{"compound": "Ni₈P₅", "space_group": "No. 6", "method": "ML-r2SCAN", "bulk resistivity at room temperature [μΩ·cm]": 58}
{"compound": "Be₂AlCr₉Co₂O₁₉", "space_group": "No. 26", "method": "ML-r2SCAN+U", "remark": "without LO-TO splitting", "highest optical phonon frequency at Γ [cm⁻¹]": 839}